Compound & Method & Remark & Separation work [J m⁻²] \\
\hline
BaO$_{2}$(110) covered by monoclinic MoO$_{2}$(10$\bar{1}$), lattice match 4 & ML-r2SCAN+rVV10 & this method failed a lab check & 0.5 \\
Cu$_{3}$Al(100) covered by Ba$_{4}$Ta$_{2}$O$_{9}$(0001) & ML-r2SCAN+rVV10 & this method failed a lab check & 0.4 \\
Y$_{6}$WO$_{12}$(10$\bar{1}$1) covered by Ir(111) & ML-r2SCAN+rVV10 & this method failed a lab check & 1.5 \\
R-3m NaHoS2(10-14) on R-3m NaInS2(10-14) & ML-r2SCAN+rVV10 & this method failed a lab check & 1.2 \\